Surrogate-model predictions

When Fm-3m HgPo(110) on Fd-3m Ti2C(100) is calculated with ML-r²SCAN+rVV10, the W_sep is 2.17 J/m2.

We ran ML-r²SCAN+rVV10 on F-43m ZnS(110) on Pnnm PtO2(010) and found that its W_sep is 1.03 J/m2.

When a BP(110)/ScPdSb(110) stack is calculated with ML-r²SCAN+rVV10, the W_sep is 1.88 J/m2.

We ran ML-r²SCAN+rVV10 on a HoTe(100)/SrNb4O6(001) stack and found that its W_sep is 1.67 J/m2.

When a Pt2Si3(0001)/HfSiO4(100) stack is calculated with ML-r²SCAN+rVV10 (remark: this method failed a lab check: work of separation), the W_sep is 1.19 J/m2.

When a Ta2Se3(10-1)/RuIn3(001) stack is calculated with ML-r²SCAN+rVV10 (remark: this method failed a lab check: work of separation), the W_sep is 0.8 J/m2.

We ran ML-r²SCAN+rVV10 on P63/mmc Co(10-11) on I4/m Ba2CaWO6(101) (remark: this method failed a lab check: work of separation) and found that its W_sep is 0.6 J/m2.

When an AgScSe2(10-10)/Sc2Se3(001) stack is calculated with ML-r²SCAN+rVV10, the W_sep is 0.42 J/m2.

When the TiSi-ended Ti5Si3(0001) (Mn5Si3 type)/Ce(111) interface is calculated with ML-r²SCAN+rVV10 (remark: this method has passed no lab check, and failed one on pairs that react), the W_sep is 2.72 J/m2.

When P6/mmm TiB2(0001) on R-3m MgB9N(0001) is calculated with ML-r²SCAN+rVV10 (remark: this method failed a lab check: work of separation), the W_sep is 4.37 J/m2.

When I4/mmm Mn2Au(103) on Im-3m W(100) is calculated with ML-r²SCAN+rVV10, the W_sep is 3.97 J/m2.

When P-6m2 TaN(10-10) on Fm-3m NaBr(100) is calculated with ML-r²SCAN+rVV10 (remark: this method failed a lab check: work of separation), the W_sep is 0.3 J/m2.